ML estimates for known or invented materials (not first-principles results):

When R-3m CaCN2(01-12) on F-43m InAs(110) is calculated with ML-r2SCAN+rVV10 (remark: this method failed a lab check), the work of separation W_sep is 0.4 J m-2.

We ran ML-r2SCAN+rVV10 on HfW2(111) on Xe(100) (remark: this method failed a lab check) and found that its work of separation W_sep is 0.2 J m-2.

When SiO2(001) [P41212] on PbTi3O7(001), fit 4 is calculated with ML-r2SCAN+rVV10 (remark: this method failed a lab check), the work of separation W_sep is 2.2 J m-2.

When Bi2O2Se(103) on Bi2O3(010) is calculated with ML-r2SCAN+rVV10 (remark: this method failed a lab check), the work of separation W_sep is 0.6 J m-2.

When Al(100) on LaOF(100) is calculated with ML-r2SCAN+rVV10 (remark: this method failed a lab check), the work of separation W_sep is 0.9 J m-2.

We ran ML-r2SCAN+rVV10 on TbZn(111) on Zr(0001) (remark: this method failed a lab check) and found that its work of separation W_sep is 2.9 J m-2.

We ran ML-r2SCAN+rVV10 on Fm-3m GeTe(110) on R-3m CdCN2(01-12) (remark: this method failed a lab check) and found that its work of separation W_sep is 0.4 J m-2.

We ran ML-r2SCAN+rVV10 on β-Co(111) on CsH(100) (remark: this method failed a lab check) and found that its work of separation W_sep is 0.8 J m-2.

We ran ML-r2SCAN+rVV10 on CaZn2P2(0001) on Nb2O5(100) (remark: this method failed a lab check) and found that its work of separation W_sep is 0.6 J m-2.

When Im-3m Nb(110) on I-4 Cu2ZnSnS4(100) is calculated with ML-r2SCAN+rVV10 (remark: this method failed a lab check), the work of separation W_sep is 3.1 J m-2.

We ran ML-r2SCAN+rVV10 on hexagonal GaN(10-10) on CaCd2Sb2(0001) (remark: this method failed a lab check) and found that its work of separation W_sep is 1.1 J m-2.

When SnO2(110) on Cu(110), fit 4 is calculated with ML-r2SCAN+rVV10 (remark: this method failed a lab check), the work of separation W_sep is 1.7 J m-2.

We ran ML-r2SCAN+rVV10 on P-4m2 CdZnTe2(112) [zincblende (110)] on Pnma LaInO3(100) (remark: this method failed a lab check) and found that its work of separation W_sep is 0.8 J m-2.

When Fd-3m TiW(110) [bcc (110)] on Pnma Co2Si(101) is calculated with ML-r2SCAN+rVV10 (remark: this method failed a lab check), the work of separation W_sep is 5.6 J m-2.

When I4/mmm MoSi2(001) on Pnma NdGaO3(101) is calculated with ML-r2SCAN+rVV10 (remark: this method failed a lab check), the work of separation W_sep is 2.0 J m-2.

We ran ML-r2SCAN+rVV10 on Rb2O(100) on Ge2Sb2Te5(0001) (remark: this method failed a lab check) and found that its work of separation W_sep is 0.4 J m-2.

When BaHCl(001) on BiFeO3(11-20) is calculated with ML-r2SCAN+rVV10 (remark: this method failed a lab check), the work of separation W_sep is 0.7 J m-2.

When P6222 NbSi2(0001) on Fd-3m Co3O4(100) is calculated with ML-r2SCAN+rVV10 (remark: this method failed a lab check), the work of separation W_sep is 3.5 J m-2.

When P63mc InN(11-20) on P63mc BeO(10-10) is calculated with ML-r2SCAN+rVV10 (remark: this method failed a lab check), the work of separation W_sep is 0.9 J m-2.

When P-3m1 Sb2Te(0001) on Pnnm FeP2(001) is calculated with ML-r2SCAN+rVV10 (remark: this method failed a lab check), the work of separation W_sep is 1.2 J m-2.

We ran ML-r2SCAN+rVV10 on Ta2C(0001) on hexagonal MoTe2(0001) (remark: this method failed a lab check) and found that its work of separation W_sep is 1.8 J m-2.

When Cr3C(010) on In2O3(110) is calculated with ML-r2SCAN+rVV10 (remark: this method failed a lab check), the work of separation W_sep is 3.7 J m-2.

We ran ML-r2SCAN+rVV10 on Ba2OTe(001) on BaSnO3(100) (remark: this method failed a lab check) and found that its work of separation W_sep is 1.0 J m-2.

We ran ML-r2SCAN+rVV10 on I4/mmm XeF2(101) on P42/mnm MgF2(110) (remark: this method failed a lab check) and found that its work of separation W_sep is 0.4 J m-2.